Estimates, from a fitted model

# ML-estimated atomic volume [Å³/atom]; ML-estimated formation enthalpy [eV/atom]; ML-estimated bulk modulus [GPa]; ML-estimated thermal expansion coefficient [ppm/K]; ML-estimated highest Raman-active frequency [cm-1]
Ag3SeIO4 = 17.0 -0.52 41.7 23.0 660
Sn2FeCo2S2 = 15.8 -0.38 110 12.9 391
SnDyClS3 = 25 -1.47 36.0 12.8 356
FePr4Sb2Se10 = 25 -1.38 56 12.9 229
ClCe4CuO8 = 14.5 -3.21 133 10.8 671
Ag2Cr3ZnS8 = 18.6 -0.71 85 9.0 395
AuCsCl4 = 31 -1.09 12.1 35.9 375
V4Nb3O14 = 10.7 -2.75 188 8.0 806